Output of a DFT surrogate for real and hypothetical materials (not simulated directly).

ML-r2SCAN run on Ag2CdSiTe2S2 (space group C2), (100) face finished: ionization potential = 5.1 eV
ML-HSE06, on the structure from r2SCAN run on PbHf(PO4)2 (space group C2/m) finished: ion-clamped dielectric constant from the HSE06 hybrid functional = 3.1
ML-r2SCAN+rVV10 run on bilayer La2GeI2 (group 166) (remark: this method failed a lab check) finished: interfacial work of separation = 0.20 J m⁻²
ML-r2SCAN+U run on FeIrF6 (space group R-3), at a temperature of 300 K finished: lattice thermal conductivity κ_pure of isotopically pure material = 10 W/(m K)
ML-RPBE run on ordered CuInTe1.5S0.5 (space group C2), (101) face finished: DFT-RPBE CO adsorption energy = -0.4 eV
ML-r2SCAN run on RuMo/amorphous ZrO2 (remark: a learned potential made the glass; this method failed a lab check) finished: effective gate work function φm,eff = 4.2 eV
ML-r2SCAN+rVV10 with HSE06 band edges run on cubic Fe (110) deposited on monoclinic Sc2Si2O7 (110) (remark: this method failed a lab check) finished: Schottky barrier to the conduction band = 1.6 eV
ML-r2SCAN run on LaPd5Ga7 (space group Imm2), (010) face finished: r2SCAN-calculated chlorine adsorption energy ΔE_Cl = -1.8 eV
ML-HSE06 on a learned potential's paths run on Ca6ScCr(BO3)6 (space group R-3), Ca diffusion via vacancies, ion charge: 2, path: the easiest finished: diffusion energy barrier = 1.5 eV
ML-r2SCAN+rVV10 with HSE06 band edges run on trigonal Pr2O2Se (01-11)/α-Li2O (111) heterointerface (remark: 4f levels left out) finished: valence band offset ΔEv (positive if lower in Li2O) = 0.9 eV
ML-r2SCAN run on Pt3Rh2 (space group R-3m) finished: Drude plasma frequency = 7.6 eV
an ML model of a dielectric-dependent hybrid + spin-orbit coupling run on β-(In0.125Ga0.875)2O3–β-(Al0.375Ga0.625)2O3 heterointerface on a (001) β-Al0.75Ga1.25O3 substrate (remark: this method failed a lab check) finished: conduction band offset ΔEc (positive if lower in β-In0.25Ga1.75O3) = 0.9 eV
an ML model of a dielectric-dependent hybrid + spin-orbit coupling run on Ba0.5Sr0.5TiO3–KTa0.75Nb0.25O3 heterointerface on a (001) K0.5Ag0.5TaO3 substrate (remark: this method failed a lab check) finished: conduction band offset ΔEc (positive if lower in Ba0.5Sr0.5TiO3) = -0.1 eV
ML-r2SCAN+rVV10 run on Sr3PN (space group Imma) (remark: without LO-TO splitting) finished: top zone-centre optical mode = 426 cm⁻¹
ML-r2SCAN+rVV10 with HSE06 band edges run on Ga2SeS (space group R3m), interstitial H (remark: further charges may be stable) finished: (0/+1) level relative to the valence band maximum = 1.0 eV
ML-r2SCAN run on Mn6AlP4 (space group P-6m2) finished: electrical resistivity at 300 K = 104 μΩ-cm
ML-r2SCAN run on Na4MgCl6 (space group R-3c) finished: shear modulus μ = 14 GPa
ML-r2SCAN+rVV10 run on KCuPS4 (space group Pm) (remark: without LO-TO splitting) finished: top zone-centre optical mode = 611 cm⁻¹
ML-LDA run on Pt3S4 (space group C2/m), (201) surface finished: γ_surf = 0.7 J m⁻²
ML-r2SCAN run on In in Al at 450 K finished: grain boundary segregation free energy = -0.5 eV
ML-r2SCAN+rVV10 run on orthorhombic LaGaO3 (100) grown on orthorhombic LaOS (110) (remark: this method failed a lab check) finished: separation work = 1.1 J m⁻²
ML-r2SCAN+rVV10 with HSE06 band edges run on KNaTe (space group Pnma), F-for-Te substitution, at the chemical potential limit most favorable to the defect (remark: further charges may be stable) finished: defect formation energy with EF halfway between the VBM and CBM = 0.7 eV
ML-r2SCAN run on Sn(OH)Br (space group C2/m), (11-1) face finished: ionization potential = 5.8 eV
an ML model of a learned potential run on 45.8SrO·42.5GeO2·11.7Sc2O3 glass finished: density ρ = 4.1 g/cc